Y3In3TiSe8 [R-3m] by ML-r2SCAN+rVV10 → plasma frequency ω_p 0.35 eV
(001) Hf4BC2 surface [C2/m] by an ML model of the study of adsorption in HSE06+D4 (starting from r2SCAN's structures) → energy of adsorption of hydrogen from D4-corrected HSE06 -1.70 eV
Cd(0001)–B-terminated MoB2(0001) interface by ML-r2SCAN+rVV10 (remark: this method failed a lab check) → work of interfacial separation per unit area 1.55 J/m2
Ba2CaMoO6 [P21/c], V_Mo, in the growth that favours it most by ML-r2SCAN with HSE06 band edges (remark: further charges may be stable) → E_form (E_F at midgap) 6.67 eV
TiN(110)/monolayer ZrS2 contact by ML-r2SCAN+rVV10 → work of adhesion W_adh for rigid separation 1.72 J/m2
Ag2CdGeSe4 [Pna21] by ML-DFT-r2SCAN → conduction-band effective mass 0.103 m_0
(112) Ti6GaC4 surface [Pmmn] by ML-DFT-r2SCAN → E_surf 2.35 J/m2
cubic Fe(110)/trigonal BaMg2P2(10-11) interface by ML-r2SCAN+rVV10 with HSE06 band edges (remark: this method failed a lab check) → φ_Bn 0.10 eV